These calculated values have been blurred a little, so none is exact

Compound	Space group	Case	Method	Remark	Result
AlN	-	Sn hopping between interstitial positions, net charge +4	approximate r²SCAN	r2SCAN's barrier changed by -0.40 eV from the smaller supercell to the larger, so it may not be converged in the cell's size; In r2SCAN a form with the displaced host atom further from the guest, or the host further rearranged, lies up to 0.5 eV below the lowest compact form	migration barrier (within the (0 0 1) plane) 3.26 eV
wurtzite GaN	P63mc	B on Ga's site next to Sn on Ga's site	approximate HSE	-	binding energy (positive if they attract) (Fermi level at the conduction band's bottom) 0.28 eV
alpha-SnO	-	(In_{Sn} + F_{O}) complex	approximate HSE	-	binding energy (positive if they attract) (between neutral defects) 1.06 eV
4H-SiC	-	(Si_{C} + C_{Si}) complex	approximate HSE	-	binding energy (positive if they attract) (between neutral defects) 1.66 eV
cubic Y₂O₃	Ia3̄	(Ca_{Y} + Al_{Y}) complex	approximate HSE	-	binding energy (positive if they attract) (Al_Y(+1) + Ca_Y(-1) → Al_Y–Ca_Y(0)) 1.05 eV
sapphire (Al₂O₃)	-	(N_{O} + F_{O}) complex	approximate HSE	-	transition level below conduction band (+2/+1) 7.3 eV
hexagonal La2O3	P-3m1	N on O's site next to a vacancy of O	approximate HSE	a level of N_O–v_O may be missing	transition level below conduction band (-2/-3) 0.03 eV
HfO2	Pca21	Sr on Hf's site next to Ta on Hf's site	approximate HSE	some electrons of Sr_Hf–Ta_Hf(-6) may be the host's own; Sr_Hf–Ta_Hf(-6) may not be converged; some electrons of Ta_Hf(-4) may be the host's own	binding energy (positive if they attract) (Sr_Hf(-2) + Ta_Hf(-4) → Sr_Hf–Ta_Hf(-6)) -1.02 eV
bixbyite In2O3	Ia-3	Al on In's site next to interstitial H	approximate HSE	-	binding energy (positive if they attract) (Al_In(0) + H_i(+1) → Al_In–H_i(+1)) 0.47 eV
zinc-blende SiGe	-	V_{Si}, ordered arrangement of the alloy atoms	approximate HSE	at or just beyond a band edge in HSE06	transition level above valence band (+2/+1) -0.3 eV
InP	-	Hf hopping between interstitial positions, net charge +4	approximate r²SCAN	-	migration barrier (in all three dimensions) 2.62 eV
monoclinic ZrO₂	P2₁/c	(N_{O} + Ga_{Zr}) complex	approximate HSE	-	binding energy (positive if they attract) (Fermi level at the conduction band's bottom) -0.05 eV